Surrogate-model predictions

crystal & space group & case & theory & result \\
\hline
ordered zinc-blende SiGe & F-43m, #216 & migration of the sulfur interstitial, +1 charge state & ML-predicted r2SCAN meta-GGA & migration barrier 1.17 eV \\
tetragonal tin monoxide & - & titanium-yttrium pair (Ti_Sn–Y_Sn) & ML-predicted HSE06 hybrid DFT & association energy ((Ti_Sn-Y_Sn)^{+} formed from Ti_Sn^{0} + Y_Sn^{+}, isolated defects minus complex) 0.03 eV \\